Machine-learning estimates, not calculations

Formula & Space group & Case & Method & Remark & (-/+) level's depth below the conduction band minimum [eV] \\
\hline
monoclinic HfO2 & P21/c & Sn on Hf's site next to interstitial Na & surrogate DFT-HSE06 & shallow levels aren't counted & 1.43 \\